Within ML-HSE06 + SOC, Cd0.75Zn0.25Se/InP grown on InP(001) (remark: this method failed a lab check) is found to have a valence band offset E_v(Zn0.25Cd0.75Se) − E_v(InP) of -0.3 eV.
Within ML-HSE06 + SOC, Si0.71875Ge0.28125/Si0.71875Ge0.15625Sn0.125 on Si0.75Ge0.25(001) (remark: this method failed a lab check) is found to have a valence band offset E_v(Si0.71875Ge0.28125) − E_v(Si0.71875Ge0.15625Sn0.125) of -0.3 eV.
Within ML-HSE06 + SOC, Ga0.25Al0.75Sb/Ga0.0625Al0.9375Sb grown on InSb(001) (remark: this method failed a lab check) is found to have a valence band offset E_v(Al0.75Ga0.25Sb) − E_v(Al0.9375Ga0.0625Sb) of 0.1 eV.
Ga0.75In0.25As/AlP0.1875As0.8125 grown on Al0.5625Ga0.4375P(001) was studied in ML-HSE06 + SOC (remark: this method failed a lab check), where its valence band offset E_v(In0.25Ga0.75As) − E_v(AlAs0.8125P0.1875) equals 0.8 eV.
GaAs0.1875P0.8125/GaAs0.9375Sb0.0625 on GaAs0.9375P0.0625(001) was studied in ML-HSE06 + SOC (remark: this method failed a lab check), where its valence band offset E_v(GaAs0.1875P0.8125) − E_v(GaAs0.9375Sb0.0625) equals -0.4 eV.
AlP0.4375Sb0.5625/AlAs0.5Sb0.5 on InP(001) was studied in ML-HSE06 + SOC (remark: this method failed a lab check), where its valence band offset E_v(AlP0.4375Sb0.5625) − E_v(AlAs0.5Sb0.5) equals 0.0 eV.
Within ML-HSE06 + SOC, Ge/GaAs0.125P0.5Sb0.375 grown on Ge(110) (remark: this method failed a lab check) is found to have a valence band offset E_v(Ge) − E_v(GaAs0.125P0.5Sb0.375) of 0.3 eV.
Within ML-HSE06 + SOC, InAs0.5625P0.4375/In0.875Al0.125As0.5625P0.4375 on GaSb(001) (remark: this method failed a lab check) is found to have a valence band offset E_v(InAs0.5625P0.4375) − E_v(In0.875Al0.125As0.5625P0.4375) of 0.0 eV.
GaSb0.1875As0.8125/In0.125Al0.75Ga0.125P grown on GaAs(001) was studied in ML-HSE06 + SOC (remark: this method failed a lab check), where its valence band offset E_v(GaAs0.8125Sb0.1875) − E_v(In0.125Al0.75Ga0.125P) equals 1.1 eV.
Within ML-HSE06 + SOC, ZnSe0.125S0.875/Ge grown on GaAs(001) (remark: this method failed a lab check) is found to have a valence band offset E_v(ZnS0.875Se0.125) − E_v(Ge) of -1.8 eV.
In0.0625Al0.5Ga0.4375N/Zn0.875Mg0.125O grown on GaN(0001) was studied in ML-HSE06 + SOC (remark: this method failed a lab check), where its valence band offset E_v(In0.0625Al0.5Ga0.4375N) − E_v(Mg0.125Zn0.875O) equals -0.3 eV.
Within ML-HSE06 + SOC, Cd0.5625Hg0.4375S/In0.875Al0.125As0.1875P0.8125 grown on InP(001) (remark: this method failed a lab check) is found to have a valence band offset E_v(Hg0.4375Cd0.5625S) − E_v(In0.875Al0.125As0.1875P0.8125) of -0.5 eV.
Within ML-HSE06 + SOC, AlAs/MgSe grown on In0.0625Ga0.9375Sb(001) (remark: this method failed a lab check) is found to have a valence band offset E_v(AlAs) − E_v(MgSe) of 1.6 eV.
Within ML-HSE06 + SOC, In0.625Ga0.375As/In0.25Al0.75As0.5Sb0.5 on InP(001) (remark: this method failed a lab check) is found to have a valence band offset E_v(In0.625Ga0.375As) − E_v(In0.25Al0.75As0.5Sb0.5) of -0.1 eV.
GaAs0.3125Sb0.6875/AlAs on GaAs0.125Sb0.875(001) was studied in ML-HSE06 + SOC (remark: this method failed a lab check), where its valence band offset E_v(GaAs0.3125Sb0.6875) − E_v(AlAs) equals 0.8 eV.
Within ML-HSE06 + SOC, Hg0.0625Cd0.0625Mg0.875S/GaAs on GaAs(001) (remark: this method failed a lab check) is found to have a valence band offset E_v(Hg0.0625Cd0.0625Mg0.875S) − E_v(GaAs) of -2.1 eV.